Estimated by a model fitted to DFT

compound  symmetry  case  theory  remark  result
β-Si3N4  -  interstitially diffusing Be in the 0 charge state  ML-HSE06  -  migration barrier 0.59 eV
cubic CeO2  -  F interstitial and a single Na interstitial side by side  ML-HSE06  shallow levels aren't counted  transition level above valence band (+1/0) 0.88 eV
monoclinic HfO2  -  La substituting for Hf and B substituting for Hf side by side  estimated HSE06  shallow levels aren't counted  transition level above valence band (-1/-2) 1.59 eV
4H-SiC  P63mc  complex of the Ge-on-Si substitution and a single O atom replacing Si at nearest-neighbour separation  ML-HSE06  shallow levels aren't counted  thermodynamic charge transition level (-1/-2) from the valence band 3.03 eV
InGaZnO4  P2/m  N_O substitutional defect directly beside Mg on the Ga sublattice, an ordered alloy  ML-predicted HSE06  -  pair binding energy at total charge +4 2.13 eV
wurtzite GaN  -  Mn on Ga's site next to S on N's site  ML-HSE06  -  pair binding energy at total charge 0 0.85 eV
β-Ga2O3  -  La_Ga-S_O complex  ML-HSE06  -  defect-pair binding energy for La_Ga(0) + S_O(+4) → La_Ga–S_O(+4) 0.44 eV
NiSi  -  Pd_Si with a neighbouring V_Si, orthorhombic  estimated r2SCAN  -  migration barrier 1.76 eV
diamond  -  Mg on C's site next to interstitial Cu  estimated HSE06  shallow levels aren't counted  (+1/0) level measured from the valence band maximum 1.49 eV
bixbyite In2O3  Ia-3  substitutional phosphorus on the indium sublattice beside fluorine at an oxygen site  ML-HSE06  -  binding energy (Fermi level at the host's own trapped hole's level) -0.06 eV
tetragonal rutile SnO2  -  nearest-neighbor pair of a Mg_Sn substitution and substitutional C on the O sublattice  ML-predicted HSE06  -  binding energy (attraction positive) for C_O(+6) + Mg_Sn(-2) → C_O–Mg_Sn(+4) 5.44 eV
α-Al2O3  -  Zn_Al-Mn_i complex  ML-estimated HSE06  -  fixed-charge binding energy for Zn_Al(-1) + Mn_i(0) → Zn_Al–Mn_i(-1) 0.37 eV
C-type Y2O3  -  one O atom in an interstitial position immediately neighbouring Ga on the Y sublattice  ML-estimated HSE06  -  reaction energy gain for Ga_Y(0) + O_i(0) → Ga_Y–O_i(0) 0.5 eV
ZnSe  F-43m  Br interstitial with charge +3, zinc-blende  surrogate r2SCAN  -  migration barrier 1.09 eV
orthorhombic Si2N2O  -  complex of B in place of one Si atom and S in place of one O atom  ML-estimated HSE06  shallow levels aren't counted  0/-1 ionization level above the VBM 2.33 eV
zincite (ZnO)  -  Li on the Zn sublattice directly beside the P-on-O substitution  surrogate HSE06  shallow levels aren't counted  energy of the 0/-1 transition above the valence band top 1.7 eV
rutile TiO2  P42/mnm  Mg-on-Ti substitution with substitutional Lu on the Ti site as its nearest neighbour  estimated HSE06  -  binding energy of the complex formed via Lu_Ti(0) + Mg_Ti(0) → Lu_Ti–Mg_Ti(0) 0.5 eV
cuprite (Cu2O)  -  Sr_Cu-Ta_Cu pair  estimated HSE06  -  binding energy of the neutral pair 0.65 eV
HfSiO4  I41/amd  I_int with charge +3, zircon-type  ML-estimated r2SCAN  -  energy barrier for diffusion (excluding formation) 0.91 eV
bixbyite Sc2O3  -  As on O's site next to As on O's site  estimated HSE06  shallow levels aren't counted  location of ε(+2/+1) above the valence band edge 2.88 eV
zinc-blende GaP  -  -2 state of Mn substituting Ga and migrating via a Ga vacancy  ML-estimated HSE06  -  diffusion barrier 2.2 eV
hexagonal La2O3  -  yttrium on the lanthanum site beside arsenic on the lanthanum site  ML-predicted HSE06  -  association energy for As_La(-2) + Y_La(0) → As_La–Y_La(-2) 0.17 eV
Hf0.5Zr0.5O2 in hafnia's polar orthorhombic form, with Hf and Zr in alternate (001) planes  -  Fe_i, q = 0  ML-estimated r2SCAN  -  activation energy for migration 1.49 eV
AlAs  F-43m  B migration by the interstitial mechanism, zinc-blende, charge +3  ML-estimated r2SCAN  -  migration barrier 0.89 eV